- interface between Pt3Pb and Ge(001): ML-r2SCAN with HSE06 band edges (remark: this method failed a lab check) electron Schottky barrier 0.66 eV
- triclinic K2 S3 Sn1 in P-1, triclinic, (110) slab, from the bulk band edges: ML-r2SCAN+rVV10 ionization energy 5.03 eV
- trigonal Br3 Ce2 H2 I1 in P3m1, trigonal: ML-r2SCAN+rVV10 effective mass (holes) 25.4 m_e
- amorphous 95.3HfO2·4.7P2O5: ML-r2SCAN+rVV10 (remark: a learned potential made the glass) density 8.75 g/cm3
- amorphous Ga11Ge35Te17Se37: ML-r2SCAN+D3 (remark: a learned potential made the glass) form. energy -0.18 eV atom⁻¹
- orthorhombic La3 Nb1 O12 Si1 W1 in Cmcm, orthorhombic, (100) slab, from the bulk band edges: ML-HSE06 ionization energy 7.03 eV
- triclinic Eu1 F6 Fe1 in P-1, triclinic: ML-r2SCAN+U effective mass (holes) 10.2 m_e
- triclinic As1 O4 P2 Rb1 S2 in P1, triclinic: ML-r2SCAN+rVV10 effective mass (holes) 2.90 m_e
- In0.25Ga0.75As0.125Sb0.875–In0.75Ga0.25As0.1875P0.8125 heterointerface on a (110) InP substrate: ML-HSE06 + spin-orbit coupling (remark: this method failed a lab check) Ec(In0.75Ga0.25As0.1875P0.8125) - Ec(In0.25Ga0.75As0.125Sb0.875) -0.32 eV
- Ge covered by HfO2: ML-r2SCAN with hybrid band edges, after melting in r2SCAN (remark: this method failed a lab check) electron injection barrier 2.69 eV
- triclinic Br8 Cs1 Fe2 K1 in P-1, triclinic: ML-r2SCAN+U+rVV10 effective mass (holes) 5.5 m_e
- hexagonal YSi2(10-10) on SiO2(101) (P41212): ML-r2SCAN+rVV10 (remark: this method failed a lab check) interface separation energy 1.83 J/m²
- rhombohedral Ru4 Sc3 Zr1 in R-3m, rhombohedral, (21-31) slab: ML-r2SCAN specific surface energy 2.33 J/m²
- amorphous Ga21Ge20Te59: ML-r2SCAN+D3 (remark: a learned potential made the glass) form. energy -0.11 eV atom⁻¹
- cubic Ni1 P1 in Fm-3m, cubic, vacancy-mediated P self-diffusion, path: the easiest: ML-r2SCAN on a learned potential's paths migration barrier Em 1.00 eV
- Fr2Al2Cu5O3F13 in Pnma: ML-r2SCAN predicted band gap 0.46 eV
- monoclinic F7 Pb2 Sb1 in P21/c, monoclinic: ML-r2SCAN effective mass of electrons 1.44 m_e
- orthorhombic Ag1 Se4 Y1 Zr1 in Imma, orthorhombic: ML-r2SCAN formation enthalpy -1.49 eV atom⁻¹
- amorphous 45.6Nb2O5·29.8La2O3·24.6HfO2: ML-r2SCAN with HSE06's shift (remark: a learned potential made the glass; this method failed a lab check) predicted Tauc bandgap Eg 4.51 eV
- LuCoO3 in Pnma: ML-r2SCAN+U direction-averaged coefficient of linear thermal expansion (CLTE) at room temperature 6.9 10⁻⁶/K
- amorphous 72GeO2·28SiO2: ML-r2SCAN (remark: a learned potential made the glass) total dielectric constant (electronic + ionic) 5.02
- monoclinic P6 Ru1 Zn1 in C2/m, monoclinic: ML-r2SCAN+rVV10 plasma frequency ωp 0.99 eV
- cubic Au6 Ca1 Sr1 in Pm-3, cubic: ML-r2SCAN plasma frequency ωp 4.59 eV
- Pmmn CuTe(001) on P41212 TeO2(101): ML-r2SCAN+rVV10 with HSE06 band edges (remark: this method failed a lab check) electron Schottky barrier 1.97 eV